Calculated results with some random noise added

[approximate HSE06] zinc-blende GaP, P vacancy (remark: v_P can rearrange into a lower defect): transition level above valence band (+1/-1) = 1.01 eV
[approximate HSE06] m-HfO2, titanium at a hafnium site paired with a N_i interstitial (remark: Ti_Hf–N_i can rearrange into a lower defect): thermodynamic charge transition level (+3/+2) from the valence band = 1.68 eV
[approximate HSE06] zinc-blende GaAs in F-43m, vacancy on the gallium site (remark: v_Ga can rearrange into a lower defect): (0/-1) level measured from the valence band maximum = 0.6 eV
[approximate HSE06] Hf0.5Zr0.5O2 in hafnia's polar orthorhombic form, with Hf and Zr in alternate (001) planes, W_Hf-Y_Hf pair (remark: some electrons of W_Hf–Y_Hf(-4) may be the host's own; some electrons of W_Hf–Y_Hf(-5) may be the host's own; W_Hf–Y_Hf(-5) may not be converged): ε(-4/-5) above the valence band maximum = 5.25 eV